Surrogate-model predictions

Compound	Space group	System	Functional	Remark	Result
3C-SiC	-	complex of Cl substituting for C and substitutional Sr on the C sublattice	surrogate HSE06	-	binding energy (positive if they attract) (Cl_C(+1) + Sr_C(-1) → Cl_C–Sr_C(0)) 1.26 eV
HfO2	Pca21	N on O's site next to interstitial vanadium (V, which isn't a vacancy)	ML-HSE06	-	pair binding energy for N(O)′ + vanadium(i)′ ⇌ (N(O)–vanadium(i))′′ (positive if bound) 0.16 eV
α-Al2O3	-	Ti_Al substitutional defect with a single Ni interstitial as its nearest neighbour	surrogate HSE06	shallow levels aren't counted	E(+2/+1) − E_VBM 3.19 eV
C	Fd-3m	Sb on the C site next to Si in place of one C atom	surrogate HSE06	-	binding energy, neutral complex from neutral partners -2.56 eV
β-Ga2O3	-	Ca on Ga's site next to Mn on Ga's site	estimated HSE06	shallow levels aren't counted	0/-1 level below the conduction band minimum 2.04 eV